bowieite (Rh2S3) by ML-DFT (r2SCAN) -> static dielectric constant κ 22.6
K8Ta7MoO23N in P4mm, #99, (001) surface by ML-DFT (r2SCAN) -> VBM depth below vacuum 4.48 eV
MoTe2(0001) (P63/mmc) covered by Ca2SiO4(010) (Pnma) by ML-r2SCAN+rVV10 (remark: this method failed a lab check) -> work of separation (WoS) 0.37 J/m^2
Bi12Te9As3PS3 in P-1 by ML-r2SCAN and r2SCAN+rVV10 -> static dielectric constant κ 90
ZnWO4(110) (P2/c)/CuGaS2(101) (I-42d) interface by ML-r2SCAN+rVV10 with HSE06 band edges -> band offset VBM(ZnWO4) − VBM(CuGaS2) -3.05 eV
Ni2Ru3Rh6 in P-1, #2 by ML-DFT (r2SCAN) -> modulus of rigidity (G) 142 GPa
glassy Al0.5Si0.33Ca0.17O1.58 by ML-r2SCAN+rVV10 (remark: a learned potential made the glass) -> modulus of elasticity in tension 93 GPa
C2/m CuNbO3(110) on Pnma MoO3(100) by ML-r2SCAN+rVV10 with HSE06 band edges -> band offset VBM(CuNbO3) − VBM(MoO3) 2.15 eV